{"formula": "ScPdIn", "sg": "P-62m, no. 189", "xc": "ML-DFT (r2SCAN)", "second-order elastic constant C33 [GPa]": 109}
{"formula": "Ra2BiWO6", "sg": "C2/m", "xc": "ML-r2SCAN+U", "second-order elastic constant C33 [GPa]": 186}
{"formula": "Y2CO", "sg": "R-3m, no. 166", "xc": "ML-DFT (r2SCAN)", "second-order elastic constant C33 [GPa]": 268}
{"formula": "Ca3Ti2NbO9", "sg": "P-3m1", "xc": "ML-r2SCAN+U", "second-order elastic constant C33 [GPa]": 325}
{"formula": "LaScTa2AlCr2B14", "sg": "C2, no. 5", "xc": "ML-DFT (r2SCAN)", "second-order elastic constant C33 [GPa]": 431}
{"formula": "AlCo8Ru8Au", "sg": "P-3", "xc": "ML-DFT (r2SCAN)", "second-order elastic constant C33 [GPa]": 358}
{"formula": "SrCaPt2Ga4", "sg": "Amm2", "xc": "ML-DFT (r2SCAN)", "second-order elastic constant C33 [GPa]": 84}
{"formula": "Ni3BiN", "sg": "Ama2", "xc": "ML-r2SCAN+rVV10", "second-order elastic constant C33 [GPa]": 181}
{"formula": "NiPtSn", "sg": "P4/nmm, no. 129", "xc": "ML-DFT (r2SCAN)", "second-order elastic constant C33 [GPa]": 260}
{"formula": "SrSi(AsO4)2", "sg": "C2/m", "xc": "ML-DFT (r2SCAN)", "second-order elastic constant C33 [GPa]": 134}
{"formula": "YHf2Zn9", "sg": "R-3m, no. 166", "xc": "ML-DFT (r2SCAN)", "second-order elastic constant C33 [GPa]": 190}
{"formula": "DyMgAg", "sg": "P-62m", "xc": "ML-DFT (r2SCAN)", "second-order elastic constant C33 [GPa]": 69}
{"formula": "InW2O5F", "sg": "C2221", "xc": "ML-DFT (r2SCAN)", "second-order elastic constant C33 [GPa]": 205}
{"formula": "Mg2Ag3Ga2", "sg": "Immm, no. 71", "xc": "ML-DFT (r2SCAN)", "second-order elastic constant C33 [GPa]": 109}
{"formula": "Ca3Pt7Au2", "sg": "R-3m", "xc": "ML-DFT (r2SCAN)", "second-order elastic constant C33 [GPa]": 254}
{"formula": "Ni9WGe2", "sg": "P4/mmm, no. 123", "xc": "ML-DFT (r2SCAN)", "second-order elastic constant C33 [GPa]": 307}